Surrogate-model predictions

We ran ML-estimated DFT-HSE06 on Mo_Ga–Mo_Ga in β-Ga2O3 (space group C2/m) and found that its binding energy Eb (Mo_Ga^{••} + Mo_Ga^{••} ⇌ (Mo_Ga-Mo_Ga)^{••••}, positive = bound) is -1.2 eV.